Estimates, from a fitted model

compound | ML-estimated energy gap [eV]
LaFe₀.₈Al₀.₂O₃: 2.28
CsTaSe₂O₇: 4.50
Cs2Rb0.02Li0.98YF6: 10.32
ZnHgS2 [Pmc21]: 1.76
In₆GeBi₂Se₁₃: 1.29
K₀.₃Rb₀.₇F: 10.08
monoclinic Li₁.₈₈Na₀.₁₂TeWO₆ [P2₁/c]: 3.97
orthorhombic SrTa₂NiO₇ [Pmn2₁]: 3.26
EuSbO4: 3.71
RbErZnS₂.₉₄Se₀.₀₆: 3.21
RbIn3Ag2Se6 [P21/c]: 1.49
TiPbS3: 0.91
CaAg₁.₉₈Na₀.₀₂SnSe₄: 1.32
In₀.₀₁Ga₀.₉₉N: 3.23
Ag₂BeSnS₄: 2.29
HgCeCuSe₃: 1.29
SrSm₂Sc₂O₇: 5.32
Cu2ZnSn0.79Ge0.21S4: 1.58
PSe0.94S0.06: 2.35
orthorhombic YbScO₃ [Pnma]: 4.17
tetragonal Ag₂SrSnS₄ [I-42m]: 1.59
LaTeBr: 1.93
Bi1.95Tl0.05Se3 [R-3m]: 0.38
SmSeO₃: 4.24